Estimates from a network trained on simulations for possibly hypothetical materials (not calculations).

- sodium calcium protactinium oxide NaCaPaO4 in Imma: ML-r2SCAN shifted to the HSE06 gap lowest photon energy with direct absorption coefficient α_dir ≥ 10 μm⁻¹ 6.10 eV
- BiFeSe3 in C2/c, at 300 K: ML-r2SCAN+U anharmonic linewidth/frequency (heat-capacity-weighted, %) 5.60